Estimates for ideal, clean interfaces

Task: estimate the estimated r2SCAN+rVV10 result for the NaCl-type LaBi(100)/cubic BaSnO3(100) interface (remark: this method failed a lab check: work of separation).
Answer: work of separation 1.5 J m⁻²

Task: estimate the estimated r2SCAN+rVV10 result for the hexagonal NbN(10-11)/tetragonal K2HgO2(001) interface (remark: this method failed a lab check: work of separation).
Answer: work of separation 3.5 J m⁻²

Task: estimate the estimated r2SCAN+rVV10 result for the cubic YB12(111)/trigonal Ti6O(10-10) interface.
Answer: work of separation 6.8 J m⁻²

Q: What does estimated r2SCAN+rVV10 give for the tetragonal Ta2Ni(110)/fcc Pt(111) interface?
A: The work of separation is 6.2 J m⁻².